Estimates, from a fitted model

Columns: ML-estimated band gap [electron volts]; ML-estimated enthalpy of formation [eV/atom]; ML-estimated total thermal conductivity [W/(cm K)]; ML-estimated bulk modulus [GPa]; ML-estimated maximum zone-centre phonon frequency [meV]
CrSb2Br2O11, 2.6 -0.9 0.022 31.5 120
CaLa2S3.84Te0.16, 2.6 -2.4 0.013 69 40
Si0.1B0.9, 1.9 -0.01 0.27 172 140
Rb3TbTa4O13, 3.8 -3.0 0.014 109 110
MgRu0.04Ti0.96O3, 2.9 -3.2 0.060 166 90
BaCu2SiS4, 3.2 -1.1 0.009 70 64
Rb2ZrAg2Te4, 1.7 -0.9 0.0043 18.7 27
PdSe0.4O0.6, 0.57 -0.49 0.048 141 64
SiTe5, 0.49 -0.07 0.025 21.4 48
CsCo0.2Mn0.8Cl3, 4.0 -1.9 0.008 21.6 36
SrAg2GeSe4, 1.4 -0.77 0.0051 40.6 34
Na4Ru2Cl10O, 1.4 -1.4 0.009 20.0 64
Cd0.76Al0.24O, 2.6 -1.9 0.055 145 74
SiNiN2, 2.2 -0.65 0.25 186 120
Rb0.9Cs0.1Br, 6.9 -2.0 0.015 14.1 12
Ba3Cd0.9Ta2Ni0.1O9, 4.1 -3.1 0.022 141 100
Ba3Bi1.94Fe0.06TeO9, 2.1 -2.1 0.012 107 83
CuZnO, 1.8 -0.9 0.044 103 64
Te0.49Se0.51, 1.0 -0.03 0.018 18.6 24
Na3PrSb2, 0.72 -0.78 0.015 33.4 24
Re2H6EuCN2O10, 2.9 -1.4 0.023 37.2 340
ZnTeO4, 3.3 -1.4 0.11 162 100
Na2P4O11, 7.4 -2.4 0.025 37.8 160
CsEuGeS4, 1.8 -1.4 0.012 24.9 53
SmSnPO, 0.9 -1.9 0.029 70 57
germanium(II) oxide, 2.0 -1.4 0.064 39.6 71
ZrV4Zn4CdO17, 2.8 -2.3 0.019 98 120
CsBa2As3O10, 4.7 -2.2 0.014 42.0 120
Rb2Sn3I8 (space group Cm), 2.1 -0.9 0.0034 12.5 16
Mg0.42Zn0.58Fe2O4, 1.9 -1.9 0.066 178 85
Sr3CrS3O3, 1.6 -2.4 0.017 64 87
Rb2K0.96Na0.04MoF6, 4.4 -2.9 0.013 39.5 60